# Neural-network predictions (not first-principles results)

Crystal, Theory, Valence offset (film less substrate) [eV]
tetragonal ZnSnAs2(101) deposited on tetragonal Bi2O2Se(112), ML-r2SCAN+rVV10 with HSE06 band edges, 1.0
cubic ZnTe(110) deposited on tetragonal AlGaAs2(112) [zincblende (110)], ML-r2SCAN+rVV10 with HSE06 band edges, 0.0